# Output of a DFT surrogate for known or invented materials (not calculations)

Q: What does ML-r2SCAN give for Ba2Ge3Si (Pnma, #62)?
A: The estimated least direct gap is 1.02 eV.

Task: estimate the ML-r2SCAN result for RbSi3P4N3 (Pbca, #61).
Answer: estimated least direct gap 2.41 eV

Task: estimate the ML-HSE06 result for Ra8Gd2Y2In8O25 (P-1, #2).
Answer: estimated least direct gap 2.32 eV

Q: What does ML-r²SCAN+rVV10 give for PbCu2PaCl8 (P-1, #2)?
A: The estimated least direct gap is 0.89 eV.

Task: estimate the ML-HSE06 result for Rb2SrTa2O7 (P2_1/c, #14).
Answer: estimated least direct gap 4.08 eV

Task: estimate the ML-r²SCAN+rVV10 result for Ge4H3N3O (P321, #150).
Answer: estimated least direct gap 3.30 eV

Q: What does ML-HSE06 give for B12H8TiN6O5 (P-1, #2)?
A: The estimated least direct gap is 1.89 eV.

Task: estimate the ML-HSE06 result for Cs2ZnAt2F2 (I4/mmm).
Answer: estimated least direct gap 3.05 eV

Q: What does ML-HSE06 give for Na2Li2Ga2BiTe6 (P1)?
A: The estimated least direct gap is 1.65 eV.

Task: estimate the ML-HSE06 result for Ge6H12N2O2S (P-1).
Answer: estimated least direct gap 4.03 eV

Task: estimate the ML-HSE06 result for scandium chloride (ScCl3) (P2_1/c, #14).
Answer: estimated least direct gap 5.14 eV

Q: What does ML-HSE06 give for yttrium tungstate (Y2W3O12) (C2/c, #15)?
A: The estimated least direct gap is 5.40 eV.

Q: What does ML-HSE06 give for C4H10N10O8V2Zn3 (C2/c, #15)?
A: The estimated least direct gap is 4.45 eV.

Q: What does ML-HSE06 give for C2H2AgN3 (P-1, #2)?
A: The estimated least direct gap is 4.80 eV.

Q: What does ML-HSE06 give for KGa(TeO3)2 (Pnma, #62)?
A: The estimated least direct gap is 4.30 eV.

Q: What does ML-r²SCAN+U give for Mg2Zr3FeMoO8 (P1, #1)?
A: The estimated least direct gap is 1.59 eV.

Task: estimate the ML-r²SCAN+U result for MgZnZrO4 (Pnma, #62).
Answer: estimated least direct gap 3.82 eV

Task: estimate the ML-r²SCAN+rVV10 result for Cr13H14FAsO6 (P-1).
Answer: estimated least direct gap 0.71 eV

Q: What does ML-HSEsol give for Cs3NaPd2Sb2 (C2/m, #12)?
A: The estimated least direct gap is 1.06 eV.

Q: What does ML-HSE06 give for Cu3Ag2Ge3As5S7 (P2_1, #4)?
A: The estimated least direct gap is 1.54 eV.

Q: What does ML-r2SCAN give for Ca2ScSbO6 (P2_1/c, #14)?
A: The estimated least direct gap is 4.81 eV.

Task: estimate the ML-r²SCAN+U result for Ge2Te3O12 (Pbcn, #60).
Answer: estimated least direct gap 2.42 eV

Task: estimate the ML-r²SCAN+U+rVV10 result for Fe2ZrBr8 (C2/m).
Answer: estimated least direct gap 2.10 eV

Q: What does ML-HSE06 give for KSrYBr6 (P-31c, #163)?
A: The estimated least direct gap is 5.79 eV.